Q: What does ML-RPBE give for the (101) surface of Sc3TlB (space group P4mm)?
A: The adsorption energy of H by RPBE is -1.01 eV.